Machine-learning estimates, not calculations

With ML-estimated r²SCAN+rVV10, we obtain for cubic LaRu₂(110)/rutile-type iridium oxide (101) a work of separation of 3.77 J/m².